Surrogate-model predictions

Compound & Case & Theory & Binding energy for Sb_Hf(+1) + Y_Zr(-1) → Sb_Hf–Y_Zr(0) [eV] \\
\hline
Hf0.5Zr0.5O2 in hafnia's polar orthorhombic form, with Hf and Zr in alternate (001) planes & Sb_Hf substitutional defect immediately neighbouring the Y_Zr substitutional defect & estimated HSE06 & 0.25 \\